Rough figures, taken from calculations and perturbed at random

Compound	Space group	System	Method	Remark	Result
Si3N4	P63/m	interstitial Ti atoms [+2], β-phase, unpaired electrons: 2	approximate r2SCAN	-	diffusion barrier (along [0 0 1]) 0.8 eV
fluorite CaF2	-	interstitial Pt carrying total charge +2	approximate r2SCAN	-	energy barrier for diffusion (excluding formation) (in all three dimensions) 2.47 eV
GaN	-	La_Ga with a neighbouring V_Ga, q = -3, wurtzite	approximate HSE06	-	diffusion barrier (within the (0 0 1) plane) 3.07 eV
Hf0.5Zr0.5O2 in hafnia's polar orthorhombic form, with Hf and Zr in alternate (001) planes	-	+4 state of mobile interstitial Ge	approximate r2SCAN	-	diffusion barrier (along [1 0 0]) 2.6 eV
α-Al2O3	-	-3 state of La_Al + V_Al complex	approximate r2SCAN	The lowest form has the vacancy as far from the guest as the definition allows, so they may repel, and be kept together only by the definition	migration enthalpy (in all three dimensions) 2.96 eV
C	-	Fe interstitial [0], diamond-cubic, unpaired electrons: 2	approximate r2SCAN	-	migration barrier (in all three dimensions) 0.7 eV
bixbyite In2O3	-	As on interstitial sites [+5]	approximate HSE06	r2SCAN's barrier changed by -0.31 eV from the smaller supercell to the larger, so it may not be converged in the cell's size; In r2SCAN a form with the displaced host atom further from the guest, or the host further rearranged, lies up to 0.2 eV below the lowest compact form	kinetic barrier to long-range diffusion (in all three dimensions) 0.89 eV
germanium	-	Ta(i)(+1), unpaired electrons: 2	approximate HSE06	-	activation energy for migration (in all three dimensions) 1.62 eV